Machine-learning estimates, not calculations

hexagonal Ti(10-11)/cubic LaNi2(110) / ML-estimated r2SCAN+rVV10 / work of separation 3.58 J/m²
tetragonal Cu2CdSiTe4(001)/rhombohedral Ca2PI(10-14) / ML-estimated r2SCAN+rVV10 / work of separation 0.65 J/m²
Sr(111)/InTaO4(−111) interface / ML-estimated r2SCAN+rVV10 (remark: this method failed a lab check: a work of adhesion's change between two substrates) / work of separation 2.58 J/m²
tetragonal Cu2WS4(001)/cubic BeTe(100) / ML-estimated r2SCAN+rVV10 / work of separation 0.49 J/m²
tetragonal NbAs(001)/hexagonal Dy(0001) / ML-estimated r2SCAN+rVV10 / work of separation 3.44 J/m²
Sc(0001)/quartz-type GeO2(0001) interface / ML-estimated r2SCAN+rVV10 (remark: this method failed a lab check: a work of adhesion's change between two substrates) / work of separation 3.59 J/m²
cubic SrTiO3(100)/rhombohedral NaRhO2(10-14) / ML-estimated r2SCAN+rVV10 / work of separation 1.53 J/m²
cubic Pt(110)/monoclinic Ta2Se3(10-1) / ML-estimated r2SCAN+rVV10 / work of separation 1.84 J/m²
cubic Ni3Si(110)/rhombohedral ZnSnF6(01-12) / ML-estimated r2SCAN+rVV10 (remark: this method failed a lab check: work of separation) / work of separation 0.87 J/m²
P63/mmc Co(10-10) on Fm-3m K2O(111) / ML-estimated r2SCAN+rVV10 (remark: this method failed a lab check: work of separation) / work of separation 0.7 J/m²
hexagonal PtSn(10-10)/orthorhombic CuTe(001) / ML-estimated r2SCAN+rVV10 / work of separation 0.49 J/m²
cubic Ni(100)/tetragonal InGaP2(001) [zincblende (100)] / ML-estimated r2SCAN+rVV10 (remark: this method failed a lab check: work of separation) / work of separation 3.43 J/m²